Output of a DFT surrogate for known or invented materials (not calculations):

1. CoS$_5$Y$_2$ (Pnnm): ML-r2SCAN+rVV10 Poisson's coefficient ν 0.269
2. CdCoHf$_3$La$_8$O$_{24}$Pb$_3$ (Pcc2): ML-r2SCAN+U+rVV10 Poisson's coefficient ν 0.308
3. Ca$_5$Cu$_3$La$_{35}$O$_8$Y$_{21}$ (Cmcm): ML-DFT (r2SCAN) Poisson's coefficient ν 0.251
4. NaScS2 (R-3m): ML-r2SCAN+rVV10 Poisson's coefficient ν 0.219
5. Ca$_3$SeTe$_2$ (P$\bar{3}$m1): ML-r2SCAN+rVV10 Poisson's coefficient ν 0.229
6. Co$_3$FeSi$_2$ (P4/mmm): ML-DFT (r2SCAN) Poisson's coefficient ν 0.281
7. Ag$_2$Cs$_2$Pd (R$\bar{3}$m): ML-DFT (r2SCAN) Poisson's coefficient ν 0.324
8. HfMo$_4$Ti (F$\bar{4}$3m): ML-DFT (r2SCAN) Poisson's coefficient ν 0.350
9. CuPdSc$_2$Zn$_4$ (Amm2): ML-DFT (r2SCAN) Poisson's coefficient ν 0.343
10. BFeO$_8$V$_3$ (P4/mbm): ML-DFT (r2SCAN) Poisson's coefficient ν 0.303
11. FeMg$_2$Ni$_4$Sn (P4/mmm): ML-DFT (r2SCAN) Poisson's coefficient ν 0.315
12. KMg$_2$PSb (P4/nmm): ML-DFT (r2SCAN) Poisson's coefficient ν 0.265
13. Al$_2$Au$_2$La (P4/nmm): ML-DFT (r2SCAN) Poisson's coefficient ν 0.319
14. Al$_3$Be$_4$KO$_9$ (P2/c): ML-DFT (r2SCAN) Poisson's coefficient ν 0.241
15. CuGa$_2$Ir$_5$Si$_5$ (P$\bar{3}$1m): ML-DFT (r2SCAN) Poisson's coefficient ν 0.354
16. In3Au9Ga3Si2 (P-62m): ML-DFT (r2SCAN) Poisson's coefficient ν 0.408
17. Sc6RuI10 (P-1): ML-r2SCAN+rVV10 Poisson's coefficient ν 0.218
18. Ca$_4$RhSn$_4$Ta$_5$ (P$\bar{6}$m2): ML-DFT (r2SCAN) Poisson's coefficient ν 0.286
19. B$_2$Ru$_5$Sc$_2$Sn (P4/mbm): ML-DFT (r2SCAN) Poisson's coefficient ν 0.294
20. Al$_3$La$_2$Ni$_5$SrZn$_4$ (Cmm2): ML-DFT (r2SCAN) Poisson's coefficient ν 0.301
21. CuSc3O5 (P21/m): ML-DFT (r2SCAN) Poisson's coefficient ν 0.346
22. Al$_2$Au$_4$Sc$_3$ (C2/m): ML-DFT (r2SCAN) Poisson's coefficient ν 0.320
23. CdS$_2$Zn (P3m1): ML-DFT (r2SCAN) Poisson's coefficient ν 0.346
24. Au$_{11}$LaZn (C2/m): ML-DFT (r2SCAN) Poisson's coefficient ν 0.421